Machine-learning estimates, not calculations

{"formula": "Fe (110) deposited on LaInO3 (100)", "xc": "ML-r²SCAN+rVV10", "remark": "this method failed a lab check: a work of adhesion's change between two substrates", "work of separation [J/m²]": 2.08}
{"formula": "cubic PbSe (111) with a tetragonal Ta2Ni (110) overlayer", "xc": "ML-r²SCAN+rVV10", "remark": "this method failed a lab check: work of separation", "work of separation [J/m²]": 2.98}
{"formula": "tetragonal MgSiAs2 (100) with an orthorhombic YSi (111) overlayer", "xc": "ML-r²SCAN+rVV10", "remark": "this method failed a lab check: work of separation", "work of separation [J/m²]": 1.63}
{"formula": "orthorhombic ZnSb (010) with a cubic RuAl (100) overlayer", "xc": "ML-r²SCAN+rVV10", "remark": "this method failed a lab check: work of separation", "work of separation [J/m²]": 3.71}
{"formula": "P4/mmm Sr2Nb5O9(001) on P63/mmc AgAlO2(10-10)", "xc": "ML-r²SCAN+rVV10", "remark": "this method failed a lab check: work of separation", "work of separation [J/m²]": 1.27}
{"formula": "trigonal HfSe2 (0001) with an α-Ga (100) overlayer", "xc": "ML-r²SCAN+rVV10", "remark": "this method failed a lab check: work of separation", "work of separation [J/m²]": 0.44}
{"formula": "rhombohedral AlF3 (10-11) with a L12-ordered CuAu3 (111) overlayer", "xc": "ML-r²SCAN+rVV10", "remark": "this method failed a lab check: work of separation", "work of separation [J/m²]": 0.34}
{"formula": "rhombohedral NiS (02-21) with a cubic RuAl (110) overlayer", "xc": "ML-r²SCAN+rVV10", "work of separation [J/m²]": 2.79}
{"formula": "cubic ThN (100) with an orthorhombic ZrSi (111) overlayer", "xc": "ML-r²SCAN+rVV10", "work of separation [J/m²]": 1.72}
{"formula": "Hf (0001) deposited on W5Si3 (101)", "xc": "ML-r²SCAN+rVV10", "remark": "this method has passed no lab check, and failed one on pairs that react", "work of separation [J/m²]": 4.52}
{"formula": "cubic ScAuSn (110) with a tetragonal Ta4N5 (100) overlayer", "xc": "ML-r²SCAN+rVV10", "remark": "this method failed a lab check: work of separation", "work of separation [J/m²]": 2.16}
{"formula": "P-62m TaN(11-20) on I-42d CdSnAs2(110)", "xc": "ML-r²SCAN+rVV10", "remark": "this method failed a lab check: work of separation", "work of separation [J/m²]": 0.73}
{"formula": "Pnma YScO3(110) on Pnma LaGaO3(110)", "xc": "ML-r²SCAN+rVV10", "work of separation [J/m²]": 3.38}
{"formula": "orthorhombic Y4C5 (010) with a hexagonal Ru (0001) overlayer", "xc": "ML-r²SCAN+rVV10", "work of separation [J/m²]": 3.65}
{"formula": "rhombohedral InF3 (01-12) with a CaCu5-type ThIr5 (10-10) overlayer", "xc": "ML-r²SCAN+rVV10", "remark": "this method failed a lab check: work of separation", "work of separation [J/m²]": 2.51}
{"formula": "polar orthorhombic ZrO2 (100) with a Chevrel-phase Mo3Te4 (10-11) overlayer", "xc": "ML-r²SCAN+rVV10", "remark": "this method failed a lab check: work of separation", "work of separation [J/m²]": 0.71}
{"formula": "trigonal Sm2O2S (0001) with an orthorhombic ThSe2 (001) overlayer", "xc": "ML-r²SCAN+rVV10", "work of separation [J/m²]": 0.98}
{"formula": "cubic ZrRh3 (100) with a fluorite-type PtIn2 (111) overlayer", "xc": "ML-r²SCAN+rVV10", "work of separation [J/m²]": 2.83}
{"formula": "cubic BeSe (110) with a cubic HoTl (100) overlayer", "xc": "ML-r²SCAN+rVV10", "remark": "this method failed a lab check: work of separation", "work of separation [J/m²]": 1.32}
{"formula": "orthorhombic K2SO4 (001) with a cubic Laves phase NdPt2 (110) overlayer", "xc": "ML-r²SCAN+rVV10", "remark": "this method failed a lab check: work of separation", "work of separation [J/m²]": 0.93}
{"formula": "MAX-phase Ti2GaN (0001) with a monoclinic MoO2 (010) overlayer", "xc": "ML-r²SCAN+rVV10", "work of separation [J/m²]": 4.35}
{"formula": "cubic PbS (111) with a tetragonal Ta2Ni (110) overlayer", "xc": "ML-r²SCAN+rVV10", "remark": "this method failed a lab check: work of separation", "work of separation [J/m²]": 3.05}
{"formula": "HfO2 (010) (Pbca) with a monoclinic TaSe3 (001) overlayer", "xc": "ML-r²SCAN+rVV10", "remark": "this method failed a lab check: work of separation", "work of separation [J/m²]": 0.39}
{"formula": "hexagonal WC (10-10) with a cubic Co2MnSi (111) overlayer", "xc": "ML-r²SCAN+rVV10", "work of separation [J/m²]": 4.73}
{"formula": "cubic PbS (100) with a tetragonal AlInP2 (001) [zincblende (100)] overlayer", "xc": "ML-r²SCAN+rVV10", "work of separation [J/m²]": 0.61}
{"formula": "tetragonal MgF2 (100) with a rhombohedral CuRhO2 (10-14) overlayer", "xc": "ML-r²SCAN+rVV10", "work of separation [J/m²]": 1.13}
{"formula": "grossite CaAl4O7 (100) with a face-centered cubic Pb (111) overlayer", "xc": "ML-r²SCAN+rVV10", "remark": "this method failed a lab check: work of separation", "work of separation [J/m²]": 0.44}
{"formula": "cubic AlAs (111)A with a tetragonal FePt (101) overlayer", "xc": "ML-r²SCAN+rVV10", "remark": "this method failed a lab check: work of separation", "work of separation [J/m²]": 1.85}
{"formula": "P-62m Pd2Ge(10-10) on P4/mmm BaNb7O9(001)", "xc": "ML-r²SCAN+rVV10", "work of separation [J/m²]": 1.4}
{"formula": "cubic ZrRu (110) with a pyrochlore Bi2Ru2O7 (110) overlayer", "xc": "ML-r²SCAN+rVV10", "work of separation [J/m²]": 4.13}
{"formula": "Fd-3m LuIr2(111) on Pm-3m HoTl(111)", "xc": "ML-r²SCAN+rVV10", "work of separation [J/m²]": 4.07}
{"formula": "cubic LaSb (100) with a B2 SmRh (100) overlayer", "xc": "ML-r²SCAN+rVV10", "work of separation [J/m²]": 2.24}